monoclinic Be2GeSr5As4 [Cm]
functional: ML-r²SCAN
formation energy: -1.02 eV/atom

trigonal Li3CeNp2Ta6N15 [P-31m]
functional: ML-r²SCAN
formation energy: -1.31 eV/atom

Cs2In3Ni6Ge3S [P-1]
functional: ML-r2SCAN+rVV10
formation energy: -0.32 eV/atom

orthorhombic Sm3NbO4S3 [Pna21]
functional: ML-r²SCAN
formation energy: -2.99 eV/atom

Co6Ni5Ir [Cmmm]
functional: ML-r²SCAN
formation energy: 0.01 eV/atom

rhombohedral Ca4B [R-3]
functional: ML-r²SCAN
formation energy: 0.01 eV/atom

Ir4InBi12 [Im-3]
functional: ML-r2SCAN+rVV10
formation energy: -0.05 eV/atom

CaCo3Cr8Se16 [Pca21]
functional: ML-r2SCAN+U
formation energy: -0.82 eV/atom

Y12Sc6Sn [Im-3]
functional: ML-r²SCAN
formation energy: -0.02 eV/atom

orthorhombic GaHfN2 [Pnma]
functional: ML-r²SCAN
formation energy: -1.14 eV/atom

Ta4NbCuNi2Sb2Au14 [Cm]
functional: ML-r²SCAN
formation energy: -0.11 eV/atom

tetragonal Eu3Tl2 [P4/mbm]
functional: ML-r2SCAN+rVV10
formation energy: -0.42 eV/atom

orthorhombic MgZr3N [Cmcm]
functional: ML-r²SCAN
formation energy: -0.78 eV/atom

orthorhombic C5H5Cs [Pnma]
functional: ML-r2SCAN+rVV10
formation energy: -0.11 eV/atom

Zr9Ta4O3 [P63/mmc]
functional: ML-r²SCAN
formation energy: -1.08 eV/atom

tetragonal BaNSb [P4/nmm]
functional: ML-r2SCAN+rVV10
formation energy: -0.68 eV/atom